{"formula": "CuZn (110) bonded to SrF2 (111)", "xc": "ML-r²SCAN+rVV10 with HSE06 band edges", "electron injection barrier [eV]": 3.59}
{"formula": "Ti (0001) bonded to AlPO4 (10−12)", "xc": "ML-r²SCAN+rVV10 with HSE06 band edges", "electron injection barrier [eV]": 2.63}
{"formula": "Zn (0001) bonded to CaWO4 (112)", "xc": "ML-r²SCAN+rVV10 with HSE06 band edges", "electron injection barrier [eV]": 1.18}
{"formula": "V(110) on Ca-ended CaZrO3(010) (orthorhombic perovskite structure)", "xc": "ML-r²SCAN+rVV10 with HSE06 band edges", "electron injection barrier [eV]": 0.90}
{"formula": "CuPd (110) bonded to BaSO4 (100)", "xc": "ML-r²SCAN+rVV10 with HSE06 band edges", "electron injection barrier [eV]": 3.67}
{"formula": "Ce (001) bonded to BaO-terminated BaSnO3 (001)", "xc": "ML-r²SCAN+rVV10 with HSE06 band edges", "electron injection barrier [eV]": -0.74}
{"formula": "Na (110) bonded to polar orthorhombic hafnia-type ZrO2 (110)", "xc": "ML-r²SCAN+rVV10 with HSE06 band edges", "electron injection barrier [eV]": 1.05}
{"formula": "Pt(111) on Al2SiO5(001) (andalusite structure)", "xc": "ML-r²SCAN+rVV10 with HSE06 band edges", "electron injection barrier [eV]": 4.39}
{"formula": "Nb (110) bonded to BeAl2O4 (100)", "xc": "ML-r²SCAN+rVV10 with HSE06 band edges", "electron injection barrier [eV]": 4.35}
{"formula": "Be (0001) bonded to KBr (001)", "xc": "ML-r²SCAN+rVV10 with HSE06 band edges", "electron injection barrier [eV]": 3.99}
{"formula": "Pb(111) on Si-ended La2SiO5(010) (X1 oxyorthosilicate structure)", "xc": "ML-r²SCAN+rVV10 with HSE06 band edges", "electron injection barrier [eV]": 2.20}
{"formula": "Ir (001) bonded to bixbyite-type In2O3 (110)", "xc": "ML-r²SCAN+rVV10 with HSE06 band edges", "electron injection barrier [eV]": -0.03}
{"formula": "Bi (0001) bonded to quartz-type SiO2 (0001)", "xc": "ML-r²SCAN+rVV10 with HSE06 band edges", "electron injection barrier [eV]": 2.09}
{"formula": "Cu3Au (111) bonded to CaMoO4 (001)", "xc": "ML-r²SCAN+rVV10 with HSE06 band edges", "electron injection barrier [eV]": 0.68}
{"formula": "Cd (0001) bonded to polar orthorhombic hafnia-type HfO2 (110)", "xc": "ML-r²SCAN+rVV10 with HSE06 band edges", "electron injection barrier [eV]": 2.49}
{"formula": "Ag (001) bonded to CaMoO4 (001)", "xc": "ML-r²SCAN+rVV10 with HSE06 band edges", "electron injection barrier [eV]": 0.49}